Estimates, from a fitted model

Columns: ML-estimated ΔH_f [eV/atom]; ML-estimated bulk modulus [GPa]
SrCe0.97Dy0.03S2.975 (space group Pnma) = -2.29 57
Pr3O4 = -3.73 126
Cs3FO7W2 = -2.44 28.3
V0.99Pt3.01 = -0.28 251
K2TiI6 = -1.22 12.1
PtIn = -0.55 138
CaI = -1.55 24.2
O5W = -1.33 21.8
IF3 = -1.33 13.5
ClI3Mg = -0.95 15.3
HfAl2.17Zn0.83 = -0.43 110
Br2CaH4O2 = -1.52 22.7
AlIr2 = -0.55 279
FeSi3 = -0.24 150
AgO2Zn = -0.89 113
RbTl7 = -0.07 23.6
Na3Al0.3Ga0.7H6 = -0.21 22.5
FeS1.197O0.133 = -0.62 53
Co2GeW = -0.16 239
Ge3Ir = -0.11 129
Br3ClNiRb2 = -1.51 14.0
TlF4 = -1.60 33.7
Cu3Sc = -0.22 109
CoH2 = 0.03 145